{"formula": "tetragonal YB4(100) deposited on tetragonal ThOS(001)", "xc": "ML-r²SCAN+rVV10 with HSE06 band edges", "remark": "this method failed a lab check", "electron barrier [eV]": -0.23}
{"formula": "tetragonal Ti5Si4(101) deposited on orthorhombic SrCaSi(001)", "xc": "ML-r²SCAN+rVV10 with HSE06 band edges", "remark": "this method failed a lab check", "electron barrier [eV]": 0.39}
{"formula": "Fm-3m Au(111) on Fm-3m CaSe(100)", "xc": "ML-r²SCAN+rVV10 with HSE06 band edges", "remark": "this method failed a lab check", "electron barrier [eV]": 1.40}
{"formula": "hexagonal YSi2(10-10) deposited on trigonal Mg4Ta2O9(0001)", "xc": "ML-r²SCAN+rVV10 with HSE06 band edges", "remark": "this method failed a lab check", "electron barrier [eV]": 2.92}